These calculated values have been blurred a little, so none is exact

approximate HSE06 gives an O interstitial beside an O atom at an interstitial site in 4H-SiC (P63mc) a binding energy (positive if they attract) (Fermi level at the conduction band's bottom) of 0.14 eV.
approximate HSE06 gives a complex of a barium atom occupying a hafnium site and silicon on the hafnium site in monoclinic HfO2 (P21/c) (remark: the host may rearrange around Ba_Hf–Si_Hf(0); the host may rearrange around Ba_Hf(0)) an energy gain upon Ba_Hf(0) + Si_Hf(0) → Ba_Hf–Si_Hf(0) of 2.21 eV.